This document contains no calculations or measurements, only machine-learned estimates of what each named method would give. Some random noise has been added.

The ML-estimated r2SCAN+rVV10 result for the film-substrate work of separation (including relaxation, with the impurity remaining on the surface where it is more stable) of Rh (111) deposited over 13.6 N atoms per square nanometre on FeSi-type CoSi (001) (remark: this method has passed no lab check, and failed one on pairs that react) is 1.1 J/m2.
Question: For a vacant site bordered by one Be and three Ga in substitutional positions in α-Ge (remark: all defects neutral), what is the cumulative binding energy in ML-estimated HSE06 hybrid DFT? Answer: 2.3 eV.
Modelling Bi<sub>O</sub>-H<sub>O</sub> in tetragonal GeO<sub>2</sub> with ML-estimated HSE06 hybrid DFT, one finds that the complex binding energy (energy released on pairing) for neutral pair from neutral constituents is 0.45 eV.
Q: What is the ML-estimated HSE06 hybrid DFT pair binding energy (neutral defects, energy cost of separating the pair) for N on O's site next to interstitial W in tetragonal SrTiO3 (I4/mcm)? A: 3.5 eV.
Next is Ta on Al's site next to interstitial vanadium in wurtzite AlN (P63mc), where ML-estimated HSE06 hybrid DFT puts the binding energy (positive if they attract) (between neutral defects) at about 1.0 eV.
The ML-estimated HSE06 hybrid DFT prediction for the binding energy Eb (positive = bound) for neutral defects of Se on O's site next to interstitial Au in cubic Sc2O3 (Ia-3) is 0.6 eV.
With exchange and correlation described by ML-estimated HSE06 hybrid DFT, the pair binding energy (> 0 is attractive) for neutral pair from neutral constituents for a complex of a palladium interstitial and substitutional bromine on the oxygen site (Pd_i–Br_O) in zinc(II) oxide is about -0.07 eV.
The value we adopt for the ML-estimated r2SCAN meta-GGA relaxed work of separation (impurity left on the energetically preferred surface) of a layer of CuPd (110) on a substrate of rutile-type RuO2 (100) with a sheet density of 1.0e15 Cl atoms per cm² sandwiched between them (remark: not checked against measurements) is 0.3 J/m2.
The ML-estimated r2SCAN meta-GGA value of the interface segregation energy (referenced to the dopant inside the semiconductor, negative if the best interface site attracts it) for the Ga-on-Si substitution in the interfacial region of Yb3Ge5/Si (111) (remark: an idealized interface) is -1.02 eV.
The binding energy (positive if they attract) (between neutral defects) obtained with ML-estimated HSE06 hybrid DFT for the ruthenium–zinc complex (Ru_{i}–Zn_{i}) in GaN is 1.2 eV.
The ML-estimated r2SCAN meta-GGA value of the interfacial segregation energy (energy at the preferred interface site, taking the semiconductor interior as zero) for a single In atom replacing Ge placed at the CuSe2 (relaxed from COD 4105298)-on-Ge (111) interface (remark: an idealized interface) is about -1.0 eV.
With the ML-estimated r2SCAN meta-GGA functional, the segregation energy (best interface site versus semiconductor bulk, negative values favour pile-up) for the Cr interstitial at the Ge (100) face beneath a layer of Ga (α-gallium) (remark: an idealized interface) works out to about -2.60 eV.
The ML-estimated r2SCAN meta-GGA data give the bulk-to-interface transfer energy (dopant energy at the best interface site minus that in the semiconductor) for Al occupying one Ge site at an interface site in the Mg (hcp)/Ge (100) stack (remark: an idealized interface) as -0.7 eV.
If ML-estimated HSE06 hybrid DFT is used for a defect pair of vanadium incorporated on the Si sublattice and Ga incorporated on the Ge sublattice in zinc-blende SiGe (long-range-ordered alloy), the resulting binding energy (positive if they attract) (between neutral defects) is 1.1 eV.
System: the Na interstitial next to substitutional H on the O site in corundum (Al<sub>2</sub>O<sub>3</sub>); functional: ML-estimated HSE06 hybrid DFT; E<sub>b</sub> for neutral pair from neutral constituents (positive means attraction): 3.1 eV.
For the complex binding energy (neutral pair from neutral constituents, positive if bound) for the Re–Ga complex (Re(Ge)–Ga(Si)) in zincblende SiGe (long-range-ordered alloy), the ML-estimated HSE06 hybrid DFT value is -0.3 eV.
